Learned estimates of DFT results for materials that may not exist

[ML-r2SCAN+rVV10] Mn4Si3Sn2Sb6S20 (I4): electron effective mass = 1.0 m_e
[ML-r²SCAN] CdGa10O16 (R3m): electron effective mass = 0.25 m_e
[ML-r²SCAN] FeCsSe₂ (Immm, #71): electron effective mass = 5 m_e
[ML-r2SCAN+rVV10] Sn₂InLiF₆ (Pm, #6): electron effective mass = 0.8 m_e